Surrogate-model predictions

## CdZnTe2(100) [P-4m2] [zincblende (110)] on a CuAlS2(110) [I-42d] substrate
ML-predicted r2SCAN+rVV10 results
work of separation W_sep: 0.34 J/m2

## P63/mmc Sm(0001) on P6/mmm ThNi2(0001)
ML-predicted r2SCAN+rVV10 results
work of separation W_sep: 3.28 J/m2

## Im-3m V(110) on P63/mmc PtSn(10-11)
ML-predicted r2SCAN+rVV10 results
work of separation W_sep: 3.74 J/m2

## NiAs(10-10) [P6_3/mmc] on a ZrS3(001) [P2_1/m] substrate
ML-predicted r2SCAN+rVV10 results
remark: this method failed a lab check: work of separation
work of separation W_sep: 0.3 J/m2

## ScB12(110) [Fm-3m] on a Ba2ZnBi2(110) [Ibam] substrate
ML-predicted r2SCAN+rVV10 results
remark: this method failed a lab check: work of separation
work of separation W_sep: 1.58 J/m2

## Ag2MoO4(110) [Fd-3m] on a ZrO2(100) [P4_2/nmc] substrate
ML-predicted r2SCAN+rVV10 results
work of separation W_sep: 1.24 J/m2

## BaSiN2(010) [Cmce] on a CaS(100) [Fm-3m] substrate
ML-predicted r2SCAN+rVV10 results
work of separation W_sep: 0.36 J/m2

## NbFeSb(100) [F-43m] on a ZnRh2O4(100) [Fd-3m] substrate
ML-predicted r2SCAN+rVV10 results
work of separation W_sep: 3.95 J/m2

## InN(10-10) [P6_3mc] on a CsPbCl3(100) [Pm-3m] substrate
ML-predicted r2SCAN+rVV10 results
work of separation W_sep: 1.12 J/m2

## LaLuO3(100) [Pnma] on a BaZnF4(010) [Cmc2_1] substrate
ML-predicted r2SCAN+rVV10 results
work of separation W_sep: 1.01 J/m2

## Y4C5(110) [Pbam] on an YNi2(100) [Fd-3m] substrate
ML-predicted r2SCAN+rVV10 results
work of separation W_sep: 2.61 J/m2

## Zr5Ge3(10-10) [P6_3/mcm] on a HoS(100) [Fm-3m] substrate
ML-predicted r2SCAN+rVV10 results
work of separation W_sep: 2.09 J/m2

## Bi2O2S(110) [Pnnm] on a ZnS(10-10) [P6_3mc] substrate
ML-predicted r2SCAN+rVV10 results
work of separation W_sep: 0.66 J/m2

## YGa2(10-11) [P6/mmm] on an YSi2(11-20) [P6/mmm] substrate
ML-predicted r2SCAN+rVV10 results
work of separation W_sep: 1.59 J/m2

## Ni(111)/LiF(110) interface
ML-predicted r2SCAN+rVV10 results
remark: this method failed a lab check: a work of adhesion's change between two substrates
work of separation W_sep: 0.65 J/m2

## Sr3Ti2O7(001) [I4/mmm] on an AgBr(110) [Fm-3m] substrate
ML-predicted r2SCAN+rVV10 results
work of separation W_sep: 0.82 J/m2

## TmAu(100) [Pm-3m] on a SrBi2Ta2O9(100) [Cmc2_1] substrate
ML-predicted r2SCAN+rVV10 results
remark: this method failed a lab check: work of separation
work of separation W_sep: 3.41 J/m2

## Gd2BiO2(001) [I4/mmm] on a Hg3S2Cl2(100) [I2_13] substrate
ML-predicted r2SCAN+rVV10 results
remark: this method failed a lab check: work of separation
work of separation W_sep: 2.79 J/m2

## TiW(111) [Fd-3m] [bcc (111)] on a NbN(100) [Fm-3m] substrate
ML-predicted r2SCAN+rVV10 results
work of separation W_sep: 3.65 J/m2

## Pd2Ge(10-10) [P-62m] on a HfO2(10-1) [P2_1/c] substrate
ML-predicted r2SCAN+rVV10 results
remark: this method failed a lab check: work of separation
work of separation W_sep: 1.38 J/m2

## La2SiO5(100) [P2_1/c] on a TlF3(101) [Pnma] substrate
ML-predicted r2SCAN+rVV10 results
work of separation W_sep: 1.85 J/m2

## Y3Ge5(001) [Fdd2] on an In(001) [I4/mmm] substrate
ML-predicted r2SCAN+rVV10 results
work of separation W_sep: 1.16 J/m2

## ZrSi(001) [Cmcm] on a CdSe(110) [F-43m] substrate
ML-predicted r2SCAN+rVV10 results
remark: this method failed a lab check: work of separation
work of separation W_sep: 1.22 J/m2

## CoGa3(111) [P4_2/mnm] on a Cu3Al(100) [Pmmn] substrate
ML-predicted r2SCAN+rVV10 results
work of separation W_sep: 2.36 J/m2